Q: What does ML-r2SCAN+rVV10 give for Nb (110)/VN (110) (remark: this method failed a lab check)?
A: The work of separation is 4.39 J/m².